amorphous B78Nb15Ge7 oxide / ML-r2SCAN+rVV10 (remark: a learned potential made the glass) / energy of formation from the elements -2.51 eV atom⁻¹
Co49Fe38B13 glass (at.%) / ML-DFT (r2SCAN) (remark: a learned potential made the glass) / energy of formation from the elements 0.04 eV atom⁻¹
Co69Ba10B21 glass (at.%) / ML-DFT (r2SCAN) (remark: a learned potential made the glass) / energy of formation from the elements 0.07 eV atom⁻¹
Sr0.94Ca0.06O0.64N0.24 glass / ML-r2SCAN+rVV10 (remark: a learned potential made the glass) / energy of formation from the elements -2.12 eV atom⁻¹
amorphous Bi80W20 oxide / ML-r2SCAN+rVV10 (remark: a learned potential made the glass) / energy of formation from the elements -1.59 eV atom⁻¹
amorphous C36B14N50 at 3.289 g/cm³ / ML-r2SCAN+rVV10 (remark: a learned potential made the glass) / energy of formation from the elements -0.24 eV atom⁻¹
Na2O–TeO2–Y2O3 glass (48.8 mol% Na2O, 40 mol% TeO2, 11.2 mol% Y2O3) / ML-r2SCAN+rVV10 (remark: a learned potential made the glass) / energy of formation from the elements -2.05 eV atom⁻¹
As39Te12Se32S17 glass (at.%) / ML-r2SCAN+rVV10 (remark: a learned potential made the glass) / energy of formation from the elements -0.01 eV atom⁻¹
B2O3–SiO2–Al2O3 glass (42.6 mol% B2O3, 45 mol% SiO2, 12.4 mol% Al2O3) / ML-r2SCAN+rVV10 (remark: a learned potential made the glass) / energy of formation from the elements -2.75 eV atom⁻¹
GeO2–SnO2–SiO2 glass (52 mol% GeO2, 31 mol% SnO2, 17 mol% SiO2) / ML-r2SCAN+rVV10 (remark: a learned potential made the glass) / energy of formation from the elements -1.88 eV atom⁻¹
amorphous Zr52Sb5S43 / ML-r2SCAN+rVV10 (remark: a learned potential made the glass) / energy of formation from the elements -1.34 eV atom⁻¹
Co53H47 glass (at.%, density 2.053 g/cm³) / ML-r2SCAN+rVV10 (remark: a learned potential made the glass) / energy of formation from the elements 0.22 eV atom⁻¹
amorphous Pt53Zr29Ta18 oxide / ML-r2SCAN+rVV10 (remark: a learned potential made the glass) / energy of formation from the elements -2.37 eV atom⁻¹
amorphous Ga46Te54 / ML-r2SCAN+rVV10 (remark: a learned potential made the glass) / energy of formation from the elements -0.28 eV atom⁻¹
ZnO–Ga2O3–SnO2 glass (56.3 mol% ZnO, 19.8 mol% Ga2O3, 24 mol% SnO2) / ML-r2SCAN+rVV10 (remark: a learned potential made the glass) / energy of formation from the elements -1.76 eV atom⁻¹
Mg68N22H10 glass (at.%, density 2.377 g/cm³) / ML-r2SCAN+rVV10 (remark: a learned potential made the glass) / energy of formation from the elements -0.35 eV atom⁻¹
WO3–In2O3–SiO2 glass (51.6 mol% WO3, 25.8 mol% In2O3, 22.6 mol% SiO2) / ML-r2SCAN+rVV10 (remark: a learned potential made the glass) / energy of formation from the elements -2.22 eV atom⁻¹
amorphous B76Co13Ti8Ge3 oxide / ML-r2SCAN+rVV10 (remark: a learned potential made the glass) / energy of formation from the elements -2.47 eV atom⁻¹
Hf0.71Lu0.29O0.72N0.75 glass / ML-r2SCAN+rVV10 (remark: a learned potential made the glass) / energy of formation from the elements -2.69 eV atom⁻¹
Nb2O5–TiO2 glass (47.1 mol% Nb2O5, 52.9 mol% TiO2) / ML-r2SCAN+rVV10 (remark: a learned potential made the glass) / energy of formation from the elements -2.99 eV atom⁻¹
SiO2–Al2O3–B2O3 glass (60.1 mol% SiO2, 26.6 mol% Al2O3, 13.3 mol% B2O3) / ML-r2SCAN+rVV10 (remark: a learned potential made the glass) / energy of formation from the elements -2.94 eV atom⁻¹
Si0.52Sr0.29B0.19O1.13N0.32 glass / ML-r2SCAN+rVV10 (remark: a learned potential made the glass) / energy of formation from the elements -2.59 eV atom⁻¹
amorphous Ge32Te34S34 / ML-r2SCAN+rVV10 (remark: a learned potential made the glass) / energy of formation from the elements -0.11 eV atom⁻¹
SnO2–Bi2O3–P2O5 glass (78 mol% SnO2, 16.5 mol% Bi2O3, 5.5 mol% P2O5) / ML-r2SCAN+rVV10 (remark: a learned potential made the glass) / energy of formation from the elements -1.75 eV atom⁻¹